Rough figures, taken from calculations and perturbed at random

approximate HSE06 gives a nearest-neighbor pair of Al on the Hf site and Al at a Hf site in monoclinic HfO2 a neutral-state association energy of 1.77 eV. approximate HSE06 predicts that Sc on Ga's site next to interstitial Ga in hexagonal GaN (remark: the host may rearrange around Sc_Ga–Ga_i(0)) has a neutral binding energy of 0.21 eV.